Estimates for ideal, clean interfaces

{"compound": "Zr5Si3(10-10) (P6_3/mcm)/hafnium tritelluride (001) (P2_1/m) junction", "method": "surrogate r2SCAN+rVV10", "work of separation [J/m^2]": 2}
{"compound": "TiAl(101) on C(110) (diamond structure)", "method": "surrogate r2SCAN+rVV10", "remark": "this method failed its lab check", "work of separation [J/m^2]": 4.8}